Machine-learning estimates, not calculations

compound  functional  remark  W$_{sep}$ [J m-2]
film of CrB(010) [Cmcm] on Pt$_2$Si$_3$(0001) [P6$_3$/mmc]  surrogate r2SCAN+rVV10  -  4.12
film of Pd$_7$Se$_2$(001) [P2$_1$/c] on Gd$_3$GaO$_6$(110) [Cmc2$_1$]  surrogate r2SCAN+rVV10  this method failed a lab check: work of separation  1.22